Predictions of a model fitted to DFT for materials that may not exist:

ML-r2SCAN+rVV10 with HSE06 band edges gives a Te interstitial in NaLa5Te8 (I-4, tetragonal) (remark: further charges may be stable) a transition level above valence band (+1/0) of 0.44 eV.

ML-r2SCAN with HSE06 band edges predicts that H on the N site in NaB4N4H (P2_1/c, monoclinic) (remark: further charges may be stable) has a transition level above valence band (+1/0) of 1.70 eV.

ML-r2SCAN+rVV10 with HSE06 band edges predicts that the P vacancy in Cs3BP2 (P-1, triclinic) (remark: further charges may be stable) has a transition level above valence band (+1/0) of 1.66 eV.

ML-DD-RSH-CAM gives Co on Hf's site in Ca2Hf7O16 (R-3) (remark: further charges may be stable) a transition level above valence band (+1/0) of 1.21 eV.

ML-DD-RSH-CAM predicts that a H interstitial in monoclinic zinc tungstate (remark: further charges may be stable) has a transition level above valence band (+1/0) of 4.67 eV.

ML-HSE06 predicts that Se-site F in CsBaSe3 (P-1, triclinic) (remark: further charges may be stable) has a transition level above valence band (+1/0) of 0.58 eV.

ML-HSE06 predicts that S-site Au in strontium hafnium sulfide (Pnma, orthorhombic) (remark: further charges may be stable) has a transition level above valence band (+1/0) of 1.81 eV.

ML-r2SCAN with HSE06 band edges predicts that O-site Cl in Ag2CdO(CO3) (Pmma, orthorhombic) (remark: further charges may be stable) has a transition level above valence band (+1/0) of 1.74 eV.

ML-HSE06 predicts that Cd-site Er in ordered Cd0.25Zn0.75Se (P-43m, cubic) (remark: further charges may be stable; 4f levels left out) has a transition level above valence band (+1/0) of 2.12 eV.

ML-HSE06 gives Cl-site Se in beryllium chloride (Ibam, orthorhombic) (remark: further charges may be stable) a transition level above valence band (+1/0) of 1.65 eV.

ML-r2SCAN with HSE06 band edges predicts that an O interstitial in Na6Li2MnO6 (R-3, rhombohedral) (remark: further charges may be stable) has a transition level above valence band (+1/0) of 0.76 eV.

ML-DD-RSH-CAM predicts that Y-site Zr in YCuOSe (P4/nmm, tetragonal) (remark: further charges may be stable) has a transition level above valence band (+1/0) of 2.24 eV.

ML-r2SCAN+rVV10 with HSE06 band edges predicts that As on Ge's site in GeS2 (P21/c) (remark: further charges may be stable) has a transition level above valence band (+1/0) of 1.72 eV.

ML-HSE06 gives Ge-site Sb in germanium dioxide (Pca2_1, orthorhombic) (remark: further charges may be stable) a transition level above valence band (+1/0) of 3.76 eV.

ML-HSE06 predicts that O-site F in tin(IV) carbonate (P2_1, monoclinic) (remark: further charges may be stable) has a transition level above valence band (+1/0) of 3.78 eV.

ML-r2SCAN with HSE06 band edges predicts that Ge-site Sb in ordered Ge0.125Si0.875 (P-43m, cubic) (remark: further charges may be stable) has a transition level above valence band (+1/0) of 0.92 eV.

ML-r2SCAN+rVV10 with HSE06 band edges predicts that Ba-site K in BaSnSb2S6 (R-3, rhombohedral) (remark: further charges may be stable) has a transition level above valence band (+1/0) of 0.26 eV.

ML-HSE06 gives the As vacancy in ordered MgSiAs0.5P1.5 (C2, monoclinic) (remark: further charges may be stable) a transition level above valence band (+1/0) of 0.90 eV.

ML-HSE06 gives Ga-site Si in gallium arsenide (P6_3mc, hexagonal) (remark: further charges may be stable) a transition level above valence band (+1/0) of 1.35 eV.

ML-DD-RSH-CAM gives O on the C site in C20H40CuN6O6 (P-1, triclinic) (remark: further charges may be stable) a transition level above valence band (+1/0) of 1.89 eV.

ML-r2SCAN+rVV10 with HSE06 band edges predicts that interstitial P in GaP (F-43m) (remark: further charges may be stable) has a transition level above valence band (+1/0) of 0.82 eV.

ML-HSE06 predicts that the N vacancy in Ba3BN3 (P4/mmm, tetragonal) (remark: further charges may be stable) has a transition level above valence band (+1/0) of 1.28 eV.

ML-r2SCAN+rVV10 with HSE06 band edges gives Sr-site La in Sr2ZnBiP (P2_1/m, monoclinic) (remark: further charges may be stable) a transition level above valence band (+1/0) of 0.75 eV.

ML-HSE06 predicts that O-site Cl in In2Ti2O7 (C2/m, monoclinic) (remark: further charges may be stable) has a transition level above valence band (+1/0) of 3.96 eV.

ML-HSE06 gives Ag on Sn's site in Ag2BeSnS4 (I-4) (remark: further charges may be stable) a transition level above valence band (+1/0) of 0.18 eV.

ML-DD-RSH-CAM predicts that Mg on the Sb site in Ag3Mg2SbO6 (R-3c, rhombohedral) (remark: further charges may be stable) has a transition level above valence band (+1/0) of 0.60 eV.

ML-HSE06 predicts that Sb-site Se in Hf2Pd2AlSb (I-42d, tetragonal) (remark: further charges may be stable) has a transition level above valence band (+1/0) of 0.65 eV.

ML-r2SCAN with HSE06 band edges predicts that a Li interstitial in bismuth(III) carbonate (P2_1/c, monoclinic) (remark: further charges may be stable) has a transition level above valence band (+1/0) of 3.91 eV.

ML-HSE06 gives Hf-site Ta in ordered Hf0.75Zr0.25S2 (R-3m, rhombohedral) (remark: further charges may be stable) a transition level above valence band (+1/0) of 1.35 eV.

ML-HSE06 gives Lu-site Zr in lutetium tantalate (P2/c, monoclinic) (remark: further charges may be stable) a transition level above valence band (+1/0) of 4.97 eV.

ML-HSE06 gives the S vacancy in Sr2SF2 (I4/mmm, tetragonal) (remark: further charges may be stable) a transition level above valence band (+1/0) of 3.01 eV.

ML-HSE06 gives Hf-site Ta in hafnium oxide (P2_1/c, monoclinic) (remark: further charges may be stable) a transition level above valence band (+1/0) of 4.50 eV.